Surrogate-model predictions for possibly hypothetical materials (not simulated directly).

Task: estimate the ML-r²SCAN result for AgHf(BO$_3$)$_2$ (C2/c).
Answer: maximum phonon gap width Δω$_{max}$ 174 cm-1

Q: What does ML-r²SCAN give for AlAsTe4 (I-4)?
A: The maximum phonon gap width Δω$_{max}$ is 84 cm-1.

Q: What does ML-r²SCAN give for Lu$_2$SiO$_5$ (P2$_1$/c)?
A: The maximum phonon gap width Δω$_{max}$ is 216 cm-1.

Task: estimate the ML-r2SCAN+rVV10 result for Zn$_2$In$_4$PoTe$_7$ (I$\bar{4}$).
Answer: maximum phonon gap width Δω$_{max}$ 9 cm-1

Task: estimate the ML-r²SCAN result for SrScBrO$_6$ (P312).
Answer: maximum phonon gap width Δω$_{max}$ 54 cm-1

Task: estimate the ML-r²SCAN result for AuIrSi (Pnma).
Answer: maximum phonon gap width Δω$_{max}$ 91 cm-1

Task: estimate the ML-r²SCAN result for VMn$_5$Ga$_2$ (I4/mmm).
Answer: maximum phonon gap width Δω$_{max}$ 0 cm-1

Q: What does ML-r²SCAN give for Sc$_4$Nb$_{12}$V$_2$Si$_6$Ge$_3$C$_9$ (C2/c)?
A: The maximum phonon gap width Δω$_{max}$ is 115 cm-1.